{"compound": "PdTeO3", "space_group": "No. 11", "method": "ML-r2SCAN+rVV10", "vibrational Helmholtz energy A_vib at 200 K [meV atom⁻¹]": 49.6}